Provenance: each value below was estimated by a machine-learned model emulating the named method, and none was calculated or measured. Some random noise has been added.

In this work, the work of separation (relaxed, with the impurity staying on whichever surface gives the lower energy) for copper (111) in contact with baddeleyite-type hafnium oxide (111) across an interface containing 1.0e15 H atoms per square centimetre (remark: this method failed a lab check: a work of adhesion's change between two substrates) at the estimated r2SCAN+rVV10 level is about 0.6 J m⁻².
The estimated HSE06 data give the binding energy Eb (energy cost of separating the pair) for neutral pair from neutral constituents for a defect pair of substitutional Ni and interstitial F in diamond cubic elemental silicon (Fd-3m, cubic) as about 1.37 eV.
The binding energy of the complex for neutral defects (isolated defects minus complex) obtained with estimated HSE06 for oxygen on the arsenic site paired with nickel on the gallium site in CuAu-I ordered In₀.₅Ga₀.₅As (modeled as an ordered alloy) is about 0.7 eV.
Within estimated r2SCAN+rVV10, the work of separation after relaxation for the CuAu (101)/lithium phosphate (110) junction incorporating 1/4 ML of B (remark: this method failed a lab check: a work of adhesion's change between two substrates) comes to 0.90 J m⁻².
Checked the estimated HSE06 binding energy for a complex of an adsorbed Zr atom and the Sn_Te substitutional defect at nearest-neighbour separation in single-layer molybdenum ditelluride (remark: all defects neutral) and got about -0.1 eV.
If estimated r2SCAN is used for the potassium (110)/Ti-terminated Ti$_2$AlN (0001) interface after the addition of 7.8e14 Cl atoms per square centimetre (remark: not checked against measurements), the resulting work of separation is 0.3 J m⁻².
The estimated HSE06 number for the binding energy (positive if they attract) (between neutral defects) of interstitial B next to interstitial Li in monoclinic ZrO2 (P21/c) is 0.2 eV.
If estimated r2SCAN is used for the W_i defect at an interface site in the niobium/silicon (110) stack (remark: an idealized interface), the resulting segregation energy per atom (most stable interface position minus a position inside the semiconductor) is -2.6 eV.
The estimated r2SCAN data give the energy of segregation (dopant at the optimal interface site minus dopant in the semiconductor) for a single F interstitial at the boundary between silicon (100) and a film of scandium monogermanide (remark: an idealized interface) as about -2.7 eV.
For reference, the estimated r2SCAN+rVV10 relaxed separation work for the rhenium (0001)/TaN-terminated ε-TaN-type tantalum nitride (11$\bar{2}$1) junction incorporating 12.4 atoms of Cl per square nanometre (remark: this method has passed no lab check, and failed one on pairs that react) is 2.3 J m⁻².
Our estimated r2SCAN estimate of the work of separation (relaxed, with the impurity staying on whichever surface gives the lower energy) for rhodium (111) on calcium carbonate (10$\bar{1}$4) with a sheet density of 1.4e15 S atoms per cm² trapped beneath the film (remark: not checked against measurements) is about 0.11 J m⁻².
Property: work of adhesion (energy per area to part the interface into relaxed surfaces, leaving the impurity where the energy is lower); system: a layer of tungsten (110) on a substrate of Ti-terminated pentatitanium trisilicide (0001) with a sheet density of 1.4e15 O atoms per cm² sandwiched between them (remark: not checked against measurements); estimated r2SCAN value: about 1.32 J m⁻².
Density functional theory with estimated HSE06 puts the binding energy Eb (neutral pair from neutral constituents, positive if bound) for the vacancy-Ba pair (V(Sr)–Ba(Ti)) in tetragonal SrTiO3 (I4/mcm, No. 140) at 1.6 eV.
We report the estimated r2SCAN segregation energy (energy change on moving the dopant from inside the semiconductor to its most stable interface site) for Ta at an interstitial site at the interface that germanium (110) forms with iron germanide (remark: an idealized interface) as about -4.4 eV.
Turning to vanadium at a substitutional site next to Pd at a substitutional site in silicon-I, the estimated HSE06 binding energy (positive if they attract) (between neutral defects) amounts to 2.0 eV.
The estimated HSE06 functional places the pair stabilization energy (energy saved by combining two neutral defects into a neutral complex) for the nearest-neighbour configuration of a single Ni atom replacing Mo and Ni substituting for Mo in single-layer molybdenum disulfide at about 1.5 eV.
At the estimated r2SCAN level, the interface segregation energy for an interface between Pt$_3$Pb (relaxed from COD 1523554) and silicon (100) containing the Ti interstitial (remark: an idealized interface) is -2.3 eV.
In the case of an overlayer of cobalt (0001) on magnesium gallate (001) with 5.8 Mg atoms per square nanometre at the buried interface (remark: this method failed a lab check: a work of adhesion's change between two substrates), the relaxed work of separation (cost per unit area of detaching the film, with the impurity on the more favourable face) from estimated r2SCAN+rVV10 is 1.6 J m⁻².
